Machine-learning estimates, not calculations

Formula; Space group; System; Theory; Remark; Charge transition level (+4/+3) below the conduction band minimum [eV]
HfO2; Pca21; nearest-neighbor pair of a Co atom at an interstitial site and substitutional Si on the Hf sublattice; surrogate HSE06; shallow levels aren't counted; 5.71